Estimates for ideal, clean interfaces

We ran ML-estimated r2SCAN+rVV10 on P63/mcm Nb5N6(10-10) on P-6m2 WN(10-10) and found that its work of separation is 2.63 J/m².
When bcc Cs(100) on top of tetragonal CuAl$_2$(211) is calculated with ML-estimated r2SCAN+rVV10, the work of separation is 0.96 J/m².
We ran ML-estimated r2SCAN+rVV10 on Pnma FeB(001) on P-3m1 SrZn2P2(10-11) (remark: this method failed a lab check: work of separation) and found that its work of separation is 1.18 J/m².
When the interface between Co(0001) and HfGeO$_4$(112) is calculated with ML-estimated r2SCAN+rVV10 (remark: this method failed a lab check: a work of adhesion's change between two substrates), the work of separation is 1.9 J/m².